Approximate values from a learned model for real and hypothetical materials (not calculations)

a-Ta2O5-Al2O3-La2O3 (molar ratio 55:26:19)
functional: ML-r2SCAN with HSE06's shift
remark: a learned potential made the glass; this method failed a lab check
predicted Tauc gap: 4.93 eV